NaSb0.75Ta0.25O3/SrGeO3 heterostructure, pseudomorphic on GdScO3(001) by an ML model of a dielectric-dependent hybrid+SOC (remark: this method failed a lab check) -> electron barrier from the first layer into the second -1.03 eV
PbTiO3/LaScO3 heterostructure, pseudomorphic on Ba0.5Pb0.5TiO3(001) by an ML model of a dielectric-dependent hybrid+SOC (remark: this method failed a lab check) -> electron barrier from the first layer into the second 2.82 eV
LaScO3/SrSn0.5Ti0.5O3 on KNbO3(001) by an ML model of a dielectric-dependent hybrid+SOC (remark: this method failed a lab check) -> electron barrier from the first layer into the second -1.28 eV
β-In0.5Al0.5GaO3/β-AlGa0.5In0.5O3 heterostructure, pseudomorphic on β-Ga2O3(010) by an ML model of a dielectric-dependent hybrid+SOC (remark: this method failed a lab check) -> electron barrier from the first layer into the second 0.15 eV
SrSnO3/Ba0.5Pb0.5TiO3 on Ba0.5Sr0.5ZrO3(001) by an ML model of a dielectric-dependent hybrid+SOC (remark: this method failed a lab check) -> electron barrier from the first layer into the second -0.11 eV
KNb0.25Ta0.75O3/CaSnO3 heterostructure, pseudomorphic on PbHfO3(001) by an ML model of a dielectric-dependent hybrid+SOC (remark: this method failed a lab check) -> electron barrier from the first layer into the second 0.31 eV
KNbO3/Pb0.5Ba0.5SnO3 heterostructure, pseudomorphic on SrSnO3(001) by an ML model of a dielectric-dependent hybrid+SOC (remark: this method failed a lab check) -> electron barrier from the first layer into the second 0.20 eV
AgSbO3/KTaO3 heterostructure, pseudomorphic on Ba0.5Pb0.5TiO3(001) by an ML model of a dielectric-dependent hybrid+SOC (remark: this method failed a lab check) -> electron barrier from the first layer into the second 2.08 eV
LaScO3/YLuO3 on LaScO3(001) by an ML model of a dielectric-dependent hybrid+SOC (remark: this method failed a lab check) -> electron barrier from the first layer into the second 0.49 eV
NaTaO3/BaZr0.5Sn0.5O3 on PbSnO3(001) by an ML model of a dielectric-dependent hybrid+SOC (remark: this method failed a lab check) -> electron barrier from the first layer into the second 2.35 eV
β-Al0.25In0.25Ga1.5O3/β-Al1.5In0.25Ga0.25O3 heterostructure, pseudomorphic on β-In0.25Ga1.75O3(001) by an ML model of a dielectric-dependent hybrid+SOC (remark: this method failed a lab check) -> electron barrier from the first layer into the second 0.81 eV
β-Al0.5In0.25Ga1.25O3/β-Al0.75In0.25GaO3 on β-Ga2O3(010) by an ML model of a dielectric-dependent hybrid+SOC (remark: this method failed a lab check) -> electron barrier from the first layer into the second 0.29 eV